PbMn2I6 in C2/m by ML-r2SCAN+U+rVV10 → average electron effective mass 0.85 m_e